Approximate values from a learned model (not first-principles results).

formula; space group; functional; imaginary part of the interband dielectric function at 5 eV
cubic TiMnCo2 intermetallic; #225; ML-r2SCAN meta-GGA; 8.0
La12Co5Rh; C2/m; ML-r²SCAN+rVV10; 4.6